Output of a DFT surrogate for real and hypothetical materials (not simulated directly)

Crystal  Symmetry  Theory  Direct optical absorption coefficient α at λ = 589 nm [per μm]
Sr2Ni5Mo2P2O18  P21/c  ML-r2SCAN+U shifted to the HSE06 gap  0.0